Machine-learning estimates, not calculations

formula	method	work of separation per unit area [J m-2]
R3m GeTe(11-20) on I-42d ZnGeP2(110)	ML-predicted r²SCAN+rVV10	0.7